A fitted model's guesses for materials that may not exist:

formula & space group & theory & result \\
\hline
Nb2Fe5Cu20W3 & Pmmn & ML-r2SCAN meta-GGA & bulk over shear modulus 2.53 \\
monoclinic Cr$_2$YAsO$_8$ & Cm & ML-r2SCAN+U & hydrostatic bulk modulus 106 GPa \\